Estimated by a model fitted to DFT

ML-predicted r2SCAN run on TiO2 in I41/amd, Mo_Ti + V_Ti complex with charge -2, anatase finished: hopping barrier for long-range diffusion = 2.65 eV